Estimated by a model fitted to DFT

According to estimated r2SCAN+rVV10, a film of MnPd(001) on Ti3InN(110) has a work of interfacial separation of 3.9 J m-2. According to estimated r2SCAN+rVV10, a film of ZrB12(110) on MgSiN2(010) (remark: this method failed a lab check: work of separation) has a work of interfacial separation of 3.1 J m-2.